Values estimated by a neural network for known or invented materials.

With ML-r2SCAN, we obtain for Au3K2FrSb2 [R-3m] a mean lattice thermal conductivity with one isotope of each element at 300 K by the Boltzmann equation in r2SCAN of 0.4 W/(m K). Calculations on InZn2SbTe2 [Imm2] (evaluated at temperature T = 300 K) with ML-r²SCAN+rVV10 yield an isotopically pure lattice thermal conductivity of 9 W/(m K). With ML-r2SCAN, we obtain for Zn2AgTlAs2Se6 [I222] (temperature: 300) a mean lattice thermal conductivity with one isotope of each element at 300 K by the Boltzmann equation in r2SCAN of 0.4 W/(m K). With ML-r2SCAN, we obtain for Al5Sb3Se3 [Pmm2] a mean lattice thermal conductivity with one isotope of each element at 300 K by the Boltzmann equation in r2SCAN of 10 W/(m K). Calculations on NpTm6SrO13 [Cm] with ML-r2SCAN yield a mean lattice thermal conductivity with one isotope of each element at 300 K by the Boltzmann equation in r2SCAN of 5 W/(m K). With ML-r²SCAN+rVV10, we obtain for Ta2MnO6 [Cm] (evaluated at temperature T = 300 K) an isotopically pure lattice thermal conductivity of 5 W/(m K). Calculations on HgMgBa2Rb2As2 [P-1] with ML-r²SCAN+rVV10 yield a mean lattice thermal conductivity with one isotope of each element at 300 K by the Boltzmann equation in r2SCAN of 0.5 W/(m K). Calculations on In2Se2Te [C2/m] (evaluated at temperature T = 300 K) with ML-r²SCAN+rVV10 yield an isotopically pure lattice thermal conductivity of 1.5 W/(m K).